Calculated results with some random noise added

At the approximate HSE06 level, the C-on-O substitution with the O vacancy as its nearest neighbour in bixbyite In2O3 shows a stabilization energy of the pair in C_O(+2) + v_O(+1) + 3 e⁻ → C_O–v_O(0) of 1.21 eV.
At the approximate HSE06 level, the Si_Ga substitutional defect in the first coordination shell of Be substituting for Ga in monoclinic Ga2O3 shows a binding energy (positive if they attract) (between neutral defects) of 3.37 eV.